Crystal & Space group & Method & RPBE adsorption energy of H [eV] \\
\hline
TlCuHfS₃ (101) & Pnma & ML-RPBE & 0.77 \\